Surrogate-model predictions

We ran ML-estimated HSE06 on the first-neighbour pair formed by B substituting for Si and Y substituting for C in 4H-SiC and found that its energy released by the reaction B_Si(-1) + Y_C(+2) → B_Si–Y_C(+1) is 2.9 eV.
When the Mo_Zr substitutional defect directly beside As on the O sublattice in zircon, ZrSiO4 is calculated with ML-HSE06 (remark: shallow levels aren't counted), the ε(+7/+5) above the valence band maximum is 0.46 eV.
We ran ML-predicted HSE06 on the As_C substitutional defect paired with W on the C sublattice at nearest-neighbour distance in C (Fd-3m) (remark: shallow levels aren't counted) and found that its 0/-1 charge-state transition energy above the VBM is 3.82 eV.
When Br on As's site next to Cu on Ga's site in zinc-blende GaAs is calculated with ML-HSE06, the binding energy (positive if they attract) (Br_As(+2) + Cu_Ga(-2) → Br_As–Cu_Ga(0)) is 1.67 eV.
When As at a N site next to a Zn_Al substitution in wurtzite AlN (P63mc) is calculated with ML-HSE06, the stabilization energy of the pair in As_N(+2) + Zn_Al(0) → As_N–Zn_Al(+2) is 2.26 eV.
When the first-neighbour pair formed by an interstitial Cl atom and a single Co interstitial in diamond-cubic Ge (Fd-3m) is calculated with ML-predicted HSE06, the binding energy evaluated at the valence band's top is 0.07 eV.
We ran estimated HSE06 on a complex of the In_Zr substitutional defect and the Cu interstitial at nearest-neighbour separation in monoclinic ZrO2 and found that its energy lowering upon pairing, In_Zr(-1) + Cu_i(+1) → In_Zr–Cu_i(0) is 0.43 eV.
We ran ML-HSE06 on a single H interstitial in the first coordination shell of one Fe atom in an interstitial position in α-Al2O3 and found that its complex binding energy, Fe_i(+1) + H_i(-1) → Fe_i–H_i(0) is 1.56 eV.
When the 1NN complex of Si substituting for O with Sr substituting for Hf in o-HfO2 (Pca21) is calculated with estimated HSE06 (remark: shallow levels aren't counted), the ε(-3/-4) referenced to the valence band edge is 3.98 eV.
When calcium replacing a cadmium atom next to interstitial nitrogen in zinc-blende CdTe is calculated with ML-HSE06 (remark: shallow levels aren't counted), the ε(+1/0) referenced to the valence band edge is 0.44 eV.
When interstitial Se atoms [0] in Si (diamond-cubic) is calculated with estimated r2SCAN, the diffusion barrier is 1.45 eV.
When the nearest-neighbour pair of a single Re atom replacing B and the Fe_i defect in cubic BN is calculated with ML-estimated HSE06, the binding energy (positive if they attract) (Fermi level at mid-gap) is 0.28 eV.